## P6/mmm YSi2(11-20) on Pmc21 InGaN2(010) [wurtzite (10-10)]
ML-r²SCAN+rVV10 with HSE06 band edges results
remark: this method failed a lab check
n-type Schottky barrier: -0.1 eV

## orthorhombic SrSnO3(010) with a tetragonal Cr5B3(001) overlayer
ML-r²SCAN+rVV10 with HSE06 band edges results
remark: this method failed a lab check
n-type Schottky barrier: 0.2 eV

## zircon-type HfSiO4(110) with a hexagonal V2AlC(0001) overlayer, fit 2
ML-r²SCAN+rVV10 with HSE06 band edges results
remark: this method failed a lab check
n-type Schottky barrier: 2.1 eV

## orthorhombic Ca3VN3(010) with an orthorhombic Hf3AlN(001) overlayer
ML-r²SCAN+rVV10 with HSE06 band edges results
remark: this method failed a lab check
n-type Schottky barrier: 0.4 eV

## P63/mmc Ru(10-11) on F-43m AlP(100), fit 2
ML-r²SCAN+rVV10 with HSE06 band edges results
remark: this method failed a lab check
n-type Schottky barrier: 1.0 eV

## P4/mmm CoPt(101) on R3m MoS2(0001)
ML-r²SCAN+rVV10 with HSE06 band edges results
remark: this method failed a lab check
n-type Schottky barrier: 0.6 eV

## P-3m1 Ag2F(01-11) on P4/nmm LaCuOSe(102)
ML-r²SCAN+rVV10 with HSE06 band edges results
remark: this method failed a lab check
n-type Schottky barrier: 2.1 eV

## rhombohedral MgB9N(10-11) with a cubic FeNi3(100) overlayer
ML-r²SCAN+rVV10 with HSE06 band edges results
remark: this method failed a lab check
n-type Schottky barrier: 1.1 eV

## β-Mg2V2O7(001) with a bcc Ta(111) overlayer
ML-r²SCAN+rVV10 with HSE06 band edges results
remark: this method failed a lab check
n-type Schottky barrier: 0.4 eV

## orthorhombic Pb2OClF(010) with a hexagonal Sr(10-10) overlayer
ML-r²SCAN+rVV10 with HSE06 band edges results
remark: this method failed a lab check
n-type Schottky barrier: 0.2 eV

## tetragonal Cu2ZnGeSe4(101) with a cubic NiAl(110) overlayer
ML-r²SCAN+rVV10 with HSE06 band edges results
remark: this method failed a lab check
n-type Schottky barrier: 0.1 eV

## P4/mmm MnAl(001) on I-42m Zr3GeO8(101)
ML-r²SCAN+rVV10 with HSE06 band edges results
remark: this method failed a lab check
n-type Schottky barrier: 1.2 eV

## Pnma Pd3B(010) on P-3m1 MgCl2(0001)
ML-r²SCAN+rVV10 with HSE06 band edges results
remark: this method failed a lab check
n-type Schottky barrier: 1.7 eV

## tetragonal PbTiO3(100) with an orthorhombic ZrPtGe(001) overlayer
ML-r²SCAN+rVV10 with HSE06 band edges results
remark: this method failed a lab check
n-type Schottky barrier: 0.4 eV

## tetragonal Sr2TiO4(001) with a hexagonal AuSn(10-10) overlayer
ML-r²SCAN+rVV10 with HSE06 band edges results
remark: this method failed a lab check
n-type Schottky barrier: 0.5 eV

## triclinic In4Sn3O12(001) with a hexagonal NbN(10-10) overlayer
ML-r²SCAN+rVV10 with HSE06 band edges results
remark: this method failed a lab check
n-type Schottky barrier: -0.3 eV